A fitted model's guesses for materials that may not exist

We ran ML-r2SCAN+rVV10 on a-W0.85Ta0.15O2.925 (remark: a learned potential made the glass) and found that its Young's modulus is 42.8 GPa.
We ran ML-r2SCAN on a stack with a mixed oxide of tungsten (75%) and tellurium (25%) between amorphous SiO2 and amorphous HfO2 (remark: a learned potential made the glass; this method failed a lab check; the HfO2 is largely crystalline) and found that its threshold shift is -0.541 V.
We ran ML-HSE06 on Al3Ti4O7F in P6_3mc, no. 186 and found that its predicted band gap is 0.49 eV.
When a-Nb0.46Hf0.4Mg0.14O2.09 is calculated with ML-r2SCAN with HSE06's shift (remark: a learned potential made the glass; this method failed a lab check), the predicted Tauc gap is 4.35 eV.
When 1L-BiOCl in contact with Bi(0001) is calculated with ML-r2SCAN+rVV10 with HSE06 band edges (remark: this method failed a lab check), the electron barrier is -0.16 eV.
We ran ML-r2SCAN with HSE06 band edges on Te vacancy in Cd3In4Si3Ag6Te6S12 in C2 (in the growth that favours it most) (remark: further charges may be stable) and found that its formation energy with Fermi level in mid gap is 1.39 eV.
We ran ML-r2SCAN+rVV10 on SnSeS4 in C2/m and found that its hole mass is 0.75 m_e.
When LiGaThCl6 in P-31c, no. 163 is calculated with ML-r2SCAN+rVV10, the mean electron effective mass is 12.8 electron masses.